Learned estimates of DFT results for known or invented materials

When ZrC (100)/WSSe monolayer (Se side down) is calculated with ML-r2SCAN+rVV10 with HSE06 band edges (remark: this method failed a lab check), the n-type Schottky barrier is 0.66 eV. When Pd (100)/GaSe monolayer is calculated with ML-r2SCAN+rVV10 with HSE06 band edges (remark: this method failed a lab check), the n-type Schottky barrier is 1.20 eV.